# Neural-network predictions for known or invented materials (not calculations)

We ran ML-r²SCAN on Ca16MgAl3Pt12 in No. 139 and found that its reflectance at 450 nm is 43.7 %.

When a Ba substitutional on Al (BaAl) in ordered AlAs0.25P0.75 in No. 215 (optimal growth conditions for forming the defect) is calculated with ML-r2SCAN with HSE06 band edges (remark: further charges may be stable), the defect formation energy of the -1 charge state for EF at the valence band edge is 4.82 eV.

When Sr2FeSbO6 in Fm-3m is calculated with ML-r2SCAN+U, the vibrational free energy F_vib at T = 1000 K is -252 meV per atom.

When NMgZn2Ga2 in No. 164 is calculated with ML-r²SCAN, the bare Drude plasma energy is 5.92 eV.

We ran ML-r²SCAN on ScCa2Ir4Zn in No. 166 and found that its reflectance at 450 nm is 46.6 %.

When Cu(001) on MgAl2O4(001) (spinel structure) is calculated with ML-r2SCAN+rVV10, the interfacial spacing d is 2.33 Å.

When Ti7Ag2S15 in No. 8 is calculated with ML-r2SCAN+rVV10 shifted to the HSE06 gap, the ideal solar cell efficiency for a 0.5 μm thick absorber with direct absorption only is 21.7 %.

When Ba2HfSnO6 in No. 225 is calculated with ML-HSE06, the index of refraction is 2.00.

We ran ML-r²SCAN on Zn6ZrF in No. 38 and found that its imaginary part of the interband dielectric function at 1.25 eV is 33.7.

We ran ML-r²SCAN on Pt2CuMn8 in No. 176 and found that its DOS(EF) is 0.442 per eV per atom.

We ran ML-r²SCAN on ordered Al0.75In0.25Fe2Pd in No. 59 and found that its longitudinal wave velocity is 5.25 km s⁻¹.

When Y6Cr7Pd2F40 in No. 9 is calculated with ML-r2SCAN+U+rVV10, the spacing of the two lowest conduction bands in the spin channel of the CBM is 0.02 eV.

When HfPt6Zn2 in No. 2 is calculated with ML-r²SCAN, the bare Drude plasma energy is 4.15 eV.

When BaGe(PO4)2 in No. 15 is calculated with ML-r²SCAN, the electron Fröhlich coupling constant is 3.32.

When ZrAlRhSbP in No. 129 is calculated with ML-r²SCAN, the imaginary part of the interband dielectric function at 0.75 eV is 26.2.

We ran ML-r2SCAN+rVV10 on a film of NaTmS2(10-14) (R-3m) on Pt3Si(110) (C2/m) and found that its closest atomic contact across the interface is 2.29 Å.